Surrogate-model predictions

Q: What does estimated HSE06 hybrid DFT give for Se on O's site next to interstitial F in monoclinic HfO2 in P21/c?
A: The E<sub>bind</sub> for Se<sub>O</sub>[+6] + F<sub>i</sub>[0] -> (Se<sub>O</sub>–F<sub>i</sub>)[+6] (isolated defects minus complex) is 1.63 eV.